Machine-learning estimates, not calculations

According to ML-predicted r2SCAN+rVV10, I4/mmm In(101) on Fm-3m KF(100) (remark: this method failed a lab check: work of separation) has a work of separation of 0.28 J/m².
According to ML-predicted r2SCAN+rVV10, P4/mmm NbRu(101) on a P42/mnm ZnF2(110) substrate (remark: this method failed a lab check: work of separation) has a work of separation of 1.49 J/m².
According to ML-predicted r2SCAN+rVV10, Pnma SrRuO3(100) on a Fd-3m MgAl2O4(110) substrate (remark: this method failed a lab check: work of separation) has a work of separation of 2.85 J/m².
At the ML-predicted r2SCAN+rVV10 level, Fm-3m Ca(110) on a Pm-3m NiAl(110) substrate shows a work of separation of 1.8 J/m².
According to ML-predicted r2SCAN+rVV10, P6322 Ni3N(0001) on a Pm-3m TmTl(111) substrate has a work of separation of 3.29 J/m².
At the ML-predicted r2SCAN+rVV10 level, Pm-3m CsPbF3(110) on a Fm-3m AgCl(110) substrate shows a work of separation of 0.46 J/m².
At the ML-predicted r2SCAN+rVV10 level, P63/mmc TaS2(0001) on a Fd-3m YNi2(111) substrate shows a work of separation of 2.78 J/m².
According to ML-predicted r2SCAN+rVV10, I23 Bi12SiO20(110) on a R-3 BaSnF6(01-12) substrate has a work of separation of 0.51 J/m².
At the ML-predicted r2SCAN+rVV10 level, Fm-3m ErAs(100) on P6222 TaGe2(10-10) shows a work of separation of 1.8 J/m².
At the ML-predicted r2SCAN+rVV10 level, P-62m CaAgAs(10-10) on a P-3m1 SrMg2Sb2(10-11) substrate shows a work of separation of 1 J/m².
At the ML-predicted r2SCAN+rVV10 level, R32 Ni3Se2(10-11) on a P-3m1 Ac2O3(0001) substrate (remark: this method failed a lab check: work of separation) shows a work of separation of 1.03 J/m².
According to ML-predicted r2SCAN+rVV10, the interface between Nb(110) and WO2(100) (remark: this method has passed no lab check, and failed one on pairs that react) has a work of separation of 3.01 J/m².
According to ML-predicted r2SCAN+rVV10, P21/m ZrTe3(001) on a Pm-3m ThRh3(111) substrate has a work of separation of 1.79 J/m².
At the ML-predicted r2SCAN+rVV10 level, P42/mnm IrO2(100) on a Fm-3m Pt(100) substrate shows a work of separation of 2.55 J/m².
According to ML-predicted r2SCAN+rVV10, Fm-3m TaC(100) on Fm-3m TmN(100) (remark: this method failed a lab check: work of separation) has a work of separation of 1.48 J/m².
At the ML-predicted r2SCAN+rVV10 level, Pm-3m TlCl(100) on a P63mc ZnO(10-10) substrate shows a work of separation of 0.45 J/m².
At the ML-predicted r2SCAN+rVV10 level, P4/nmm LaCuOS(102) on a P-3m1 Mg3Sb2(0001) substrate shows a work of separation of 0.99 J/m².
At the ML-predicted r2SCAN+rVV10 level, Cmcm Pd3Te2(021) on a Fm-3m Au(100) substrate shows a work of separation of 1.99 J/m².
According to ML-predicted r2SCAN+rVV10, P63/mcm Sc5Si3(0001) on a P4/mmm CuAu(110) substrate has a work of separation of 3.29 J/m².
At the ML-predicted r2SCAN+rVV10 level, Ag(111) on LaPO4(001) (monazite structure) (remark: this method failed a lab check: a work of adhesion's change between two substrates) shows a work of separation of 0.59 J/m².
According to ML-predicted r2SCAN+rVV10, F-43m GaAs(100) on an I4/mmm Ba2ZrO4(001) substrate has a work of separation of 1.07 J/m².
At the ML-predicted r2SCAN+rVV10 level, Ccce AuSn4(010) on a Pm-3m ZrIr3(100) substrate shows a work of separation of 3.5 J/m².
At the ML-predicted r2SCAN+rVV10 level, P63/mmc C(0001) on a Pm-3m Cu3Au(111) substrate shows a work of separation of 0.44 J/m².
According to ML-predicted r2SCAN+rVV10, Pm-3m CuAu3(110) on a Fm-3m Ca(110) substrate has a work of separation of 3.45 J/m².